Estimates from a network trained on simulations for materials that may not exist (not simulated directly).

compound; symmetry; system; theory; remark; result
glassy aluminum lanthanum silicon oxide (Al0.74La0.22Si0.04O1.52); -; -; ML-HSE06 hybrid DFT; a learned potential made the glass; predicted energy gap including band tails 5.32 eV
cubic ZnSe(110)/tetragonal Si3Ge(110) [diamond structure (100)] stack; -; -; ML-r²SCAN+rVV10; this method failed a lab check; separation work 1.47 J m-2
AuP2O6; No. 15; -; ML-r2SCAN meta-GGA; without LO-TO splitting; ω_max(Γ) 1294 1/cm
Mg3Lu4Gd2O12; No. 5; -; ML-r2SCAN meta-GGA; -; optical permittivity ε_opt 3.76
YbBr2; No. 61; at 300 K; ML-r²SCAN+rVV10; -; isotopically pure lattice thermal conductivity 0.89 W/mK
Os(0001)/Ta-terminated tungsten carbide-structured TaN(10−12) interface; -; -; ML-r²SCAN+rVV10; this method failed a lab check; ideal work of separation (W_sep) 5.02 J m-2
amorphous Mo34Y37B29; -; -; ML-r2SCAN meta-GGA; a learned potential made the glass; formation energy per atom 0.01 eV per atom
glassy Te-Ge-Se (44 at.% Ge and 7 at.% Se, balance Te); -; -; ML-r²SCAN+D3; a learned potential made the glass; formation energy per atom 0.03 eV per atom